ML-r²SCAN, quasi-harmonic to first order predicts that Li2MgSi (P-43m) has a mean linear thermal expansion at 300 K by r2SCAN of 26 10⁻⁶/K.
ML-r²SCAN, quasi-harmonic to first order gives FeAg (P4/mmm) a mean linear thermal expansion at 300 K by r2SCAN of 17 10⁻⁶/K.
ML-r²SCAN, quasi-harmonic to first order gives Fe3GaPd2 (P6/mmm) a mean linear thermal expansion at 300 K by r2SCAN of 13 10⁻⁶/K.
ML-r²SCAN+rVV10 gives Ba6Nb2Zn9Se17 (I41/amd) a mean linear thermal expansion at 300 K of 13 ppm/K.
ML-r²SCAN, quasi-harmonic to first order predicts that K3WN3 (Cmcm) has a mean linear thermal expansion at 300 K by r2SCAN of 19 10⁻⁶/K.
ML-r²SCAN+U+rVV10 gives Hf2CrNiS2O2 (P2/c) a mean linear thermal expansion at 300 K of 9 ppm/K.
ML-r²SCAN+rVV10 predicts that Cs7TlSnBi2P2 (P1) has a mean linear thermal expansion at 300 K of 28 ppm/K.
ML-r²SCAN, quasi-harmonic to first order gives defect chalcopyrite HgAl2S4 a mean linear thermal expansion at 300 K by r2SCAN of 7 10⁻⁶/K.
ML-r²SCAN, quasi-harmonic to first order predicts that GdYAg2O4 (P-3m1) has a mean linear thermal expansion at 300 K by r2SCAN of 4 10⁻⁶/K.
ML-r²SCAN, quasi-harmonic to first order predicts that MgCo2O4 (P4122) has a mean linear thermal expansion at 300 K by r2SCAN of 6 10⁻⁶/K.
ML-r²SCAN, quasi-harmonic to first order gives V4ZnAsN2 (P-6m2) a mean linear thermal expansion at 300 K by r2SCAN of 10 10⁻⁶/K.
ML-r²SCAN+rVV10, quasi-harmonic to first order gives Bi4P3Se (P21) a mean linear thermal expansion at 300 K by r2SCAN of 15 10⁻⁶/K.